Estimates from a network trained on simulations for possibly hypothetical materials.

According to ML-HSE, Sc6Zr2S9 [P-31m] has a predicted band gap of 0.00 eV.
At the ML-HSE level, Ba<sub>3</sub>CuAs<sub>2</sub>O<sub>9</sub> [P-4m2, tetragonal] shows a predicted band gap of 2.97 eV.
At the ML-HSE level, V4SiMo2O17 [C2/m] shows a predicted band gap of 1.50 eV.
At the ML-HSE level, LiCr2C3 [Cmcm] shows a predicted band gap of 0.00 eV.
According to ML-HSE, RbY<sub>3</sub>Zr<sub>2</sub>O<sub>9</sub> [P2<sub>1</sub>/m, monoclinic] has a predicted band gap of 5.15 eV.
According to ML-HSE, Cs2NaAlCl6 [Fm-3m] has a predicted band gap of 5.77 eV.
According to ML-DD-r²SCANH with spin-orbit coupling, Ba<sub>8</sub>In<sub>6</sub>O<sub>17</sub> [C2/m, monoclinic] has a predicted band gap of 3.15 eV.
At the ML-HSE level, Ag<sub>2</sub>Ge<sub>2</sub>TeS<sub>3</sub> [Cc, monoclinic] shows a predicted band gap of 1.44 eV.
At the ML-HSE level, Pb<sub>4</sub>Ti<sub>2</sub>SnO<sub>10</sub> [Cmce, orthorhombic] shows a predicted band gap of 3.19 eV.
At the ML-DD-r²SCANH with spin-orbit coupling level, CaSn<sub>3</sub>S<sub>4</sub> [R-3m, rhombohedral] shows a predicted band gap of 0.57 eV.
According to ML-G0W0 from HSE06 with spin-orbit coupling, Y<sub>2</sub>SnS<sub>4</sub> [R-3m, rhombohedral] has a predicted band gap of 2.23 eV.
At the ML-DD-RSH-CAM with spin-orbit coupling level, Sr2Li9Lu3PbO12 [R-3] shows a predicted band gap of 5.31 eV.
According to ML-HSE, K2Lu2Mg7S11 [Cmcm] has a predicted band gap of 3.71 eV.
According to ML-HSE, Ba<sub>6</sub>Cu<sub>2</sub>SiPt<sub>10</sub> [I4, tetragonal] has a predicted band gap of 0.00 eV.
According to ML-GW (G0W0 from r²SCAN), Ca17HgSb6(BO3)6 [P31m] has a predicted band gap of 2.05 eV.
According to ML-HSE, Cs<sub>2</sub>NaMoF<sub>6</sub> [Cmc2<sub>1</sub>, orthorhombic] has a predicted band gap of 4.18 eV.
At the ML-GW (G0W0 from HSE06) level, Sc<sub>8</sub>ZnBi<sub>2</sub>S<sub>6</sub>O [I-42d, tetragonal] shows a predicted band gap of 0.30 eV.
At the ML-QSGW level, YTaF8 [C2/c] shows a predicted band gap of 10.79 eV.
According to ML-GW (G0W0 from r²SCAN), Li<sub>2</sub>TiN<sub>2</sub> [P-3m1, trigonal] has a predicted band gap of 1.82 eV.
At the ML-HSE level, Gd<sub>7</sub>LuO<sub>12</sub> [C2, monoclinic] shows a predicted band gap of 5.24 eV.
At the ML-HSE level, K<sub>2</sub>Ca(SeO<sub>3</sub>)<sub>2</sub> [R-3, rhombohedral] shows a predicted band gap of 5.88 eV.
At the ML-evGW0 level, BaGe<sub>5</sub>O<sub>11</sub> [P2<sub>1</sub>/c, monoclinic] shows a predicted band gap of 6.14 eV.
At the ML-HSE level, In<sub>3</sub>Hg<sub>2</sub>Te<sub>8</sub>Se<sub>7</sub> [P2<sub>1</sub>, monoclinic] shows a predicted band gap of 0.94 eV.
According to ML-HSE, Sr<sub>2</sub>Sc<sub>2</sub>O<sub>5</sub> [P4/mmm, tetragonal] has a predicted band gap of 3.34 eV.